These calculated values have been blurred a little, so none is exact.

The short answer is that the approximate DFT-r2SCAN solute-vacancy binding energy (positive if they attract) for diffusion of Ir-site Mg via Ir vacancies in Ir is about 0.00 eV.
Using approximate DFT-HSE06, we find that the binding energy (positive if they attract) (between neutral defects) for H_i–S_C in 4H-CSi is 2.35 eV.
Result for the Fm-3m ScSe (100)/Im-3 IrP3 (100) contact (remark: this method failed a lab check: a barrier's change between two metals on one substrate), approximate r²SCAN+rVV10 with HSE06 band edges level, electron barrier: 0.67 eV.
In the approximate r²SCAN+rVV10 description of Fm-3m Pd (111)/I4/mcm Mo5Si3 (110), the work of separation is 5.1 J/m².
Applied to C interstitial migration in hexagonal BN (P6_3/mmc, net charge 0, unpaired electrons: 2), approximate DFT-r2SCAN gives the upper bound on the migration barrier (in all three dimensions) as about 2.58 eV.
For Ge interstitial migration in garnet Al5O12Y3 (Ia-3d, doubly positive), approximate DFT-HSE06 gives the migration barrier (along [1 1 -1]) as about 0.88 eV.
Here the shift of the electron barrier for As_Si at the a-Ti0.33(Si,Ge)0.67/Si0.5Ge0.5 contact (sample 4, plane 1, site 3, neighbors: 2 Ti, 2 Ge, 2 Si) is given by approximate r²SCAN (VASP, relaxed, k points: 4) as about -0.14 eV.
Note that the approximate DFT-HSE06 binding energy (positive if they attract) (Fermi level at the host's own trapped hole's level) for Si_Hf–C_O in polar orthorhombic HfO2 (Pca2_1) (remark: the host may rearrange around C_O–Si_Hf(+6); C_O–Si_Hf(+6) may not be converged; the host may rearrange around C_O(+6); C_O(+6) may not be converged) is about 1.85 eV.
